Machine-learning estimates for possibly hypothetical materials (not simulated directly)

[ML-r2SCAN+rVV10 with HSE06 band edges] KYSe2 [R-3m], K on Y's site, in the growth that favours it most (remark: further charges may be stable): formation energy with Fermi level in mid gap = 0.6 eV